# A fitted model's guesses for possibly hypothetical materials (not first-principles results)

formula & method & remark & E_form [eV/atom] \\
\hline
glassy Fe0.76Hf0.06Co0.05B0.13 & ML-r2SCAN & a learned potential made the glass & 0.0 \\
Al0.38Hf0.28Si0.19Nb0.15O1.885 glass & ML-r²SCAN+rVV10 & a learned potential made the glass & -3.2 \\
TeOxNy glass (O:N = 94:6) & ML-r²SCAN+rVV10 & a learned potential made the glass & -1.1 \\
amorphous Se57Al31Mg12 oxide & ML-r²SCAN+rVV10 & a learned potential made the glass & -1.9 \\
Bi0.93Ge0.07O1.535 glass & ML-r²SCAN+rVV10 & a learned potential made the glass & -1.3 \\
Ti0.83Ga0.17O1.915 glass & ML-r²SCAN+rVV10 & a learned potential made the glass & -3.1 \\
glassy Fe0.69Zr0.31 & ML-r2SCAN & a learned potential made the glass & 0.0 \\
Si0.61Sr0.29P0.1O1.76 glass & ML-r²SCAN+rVV10 & a learned potential made the glass & -3.0 \\
Sb0.33Te0.12Se0.55 glass & ML-r²SCAN+rVV10 & a learned potential made the glass & -0.1 \\
amorphous Ta68Ti13Ge12Hf7 oxide & ML-r²SCAN+rVV10 & a learned potential made the glass & -3.0 \\
amorphous Si41Ti31Nb28 oxide & ML-r²SCAN+rVV10 & a learned potential made the glass & -3.0 \\
SiAlLaCaOxNy glass (Si:Al:La:Ca = 36:35:22:7, O:N = 68:32) & ML-r²SCAN+rVV10 & a learned potential made the glass & -2.6 \\